Estimated by a model fitted to DFT

cubic BaF2(111)/rhombohedral Al4C3(0001) junction by ML-r2SCAN+rVV10 -> W_sep 0.64 J/m²
hexagonal Pr(0001)/rhombohedral RbPrSe2(0001) junction by ML-r2SCAN+rVV10 (remark: this method failed a lab check: work of separation) -> W_sep 0.32 J/m²
Fm-3m Co2MnSi(110) on P63/mmc WS2(0001) by ML-r2SCAN+rVV10 (remark: this method failed a lab check: work of separation) -> W_sep 0.62 J/m²
cubic MgPd(111)/cubic Mo3Si(111) junction by ML-r2SCAN+rVV10 -> W_sep 3.35 J/m²
tetragonal TlAlF4(001)/cubic CaTe(100) junction by ML-r2SCAN+rVV10 -> W_sep 0.2 J/m²
tetragonal HfO2(101)/rhombohedral RbHoO2(0001) junction by ML-r2SCAN+rVV10 -> W_sep 0.34 J/m²
cubic PdAs2(111)/cubic Ta(110) junction by ML-r2SCAN+rVV10 -> W_sep 3.71 J/m²
tetragonal Mo2N(001)/hexagonal Ho(0001) junction by ML-r2SCAN+rVV10 -> W_sep 3.49 J/m²
cubic Nb3Pt(110)/hexagonal MnSb(10-10) junction by ML-r2SCAN+rVV10 -> W_sep 3.1 J/m²
hexagonal LaCu2(10-11)/cubic MgAl2O4(110) junction by ML-r2SCAN+rVV10 (remark: this method failed a lab check: work of separation) -> W_sep 1.35 J/m²
TaSi2(10−11) with an In(101) overlayer by ML-r2SCAN+rVV10 (remark: this method has passed no lab check, and failed one on pairs that react) -> W_sep 1.7 J/m²
rhombohedral PtTe(0001)/hexagonal InGaO3(0001) junction by ML-r2SCAN+rVV10 (remark: this method failed a lab check: work of separation) -> W_sep 0.36 J/m²